ML-r²SCAN with HSE06 band edges gives a N atom occupying an O lattice site (N(O)) in Ba2 Bi1 Co1 O5 (I4/mmm, no. 139) (under the most favorable growth conditions for the defect) (remark: further charges may be stable) a midgap formation energy of 3.22 eV. an ML model of the study of a defect (r²SCAN, against HSE06's band edges) gives a N atom occupying an O lattice site (N(O)) in Ga1 O6 Y3 (Cmc21, no. 36) (remark: further charges may be stable) a defect formation energy E_f (EF at midgap, most favorable chemical potentials) of 2.00 eV. ML-r²SCAN+rVV10 with HSE06 band edges predicts that an In atom occupying a Cd lattice site (In(Cd)) in Cd1 Ga1 Sb1 Se1 (R3m, no. 160) (under the most favorable growth conditions for the defect) (remark: further charges may be stable) has a midgap formation energy of 0.25 eV. an ML model of the study of a defect (r²SCAN, against HSE06's band edges) gives an Ir atom occupying a Cu lattice site (Ir(Cu)) in CZGS (Cu2ZnGeS4) (I-42m, no. 121) (remark: further charges may be stable) a defect formation energy E_f (EF at midgap, most favorable chemical potentials) of 3.09 eV.